Estimates from a network trained on simulations for known or invented materials

At the ML-r²SCAN level, ordered WSe0.25S1.75 (space group No. 2) shows an electron band mass of 0.72 m₀. At the ML-r2SCAN+U level, NaNi2IO6 (space group R-3) shows a compression modulus of 74 GPa. According to ML-r2SCAN+rVV10, ZnC2O4N4H6 (space group No. 7) has a predicted electronic band gap of 5.10 eV. At the ML-RPBE level, the (100) surface of ScSb3S6 (space group Pmn21) shows an adsorption energy of CO calculated with the RPBE functional of -0.10 eV. According to ML-HSE06 + spin-orbit coupling, a GaAs/InGaAs (43.75% In) heterostructure on a (001) InAs substrate (remark: this method failed a lab check) has a valence band lineup (GaAs measured from In0.4375Ga0.5625As) of 0.15 eV. According to ML-r2SCAN+rVV10 with HSE06 band edges, Re(0001) on ZnTiO3(0001) (ilmenite structure) has an electron barrier height of 1.64 eV. According to ML-HSE06, Zr3PS3 (space group No. 214) has a predicted electronic band gap of 0.00 eV. According to ML-r2SCAN with HSE06 band edges, Zn on Na's site in KNaZnAs2O7 (space group P21/c) (in the growth that favours it most) (remark: further charges may be stable) has a ΔHf (EF = E_VBM + Eg/2) of 0.26 eV.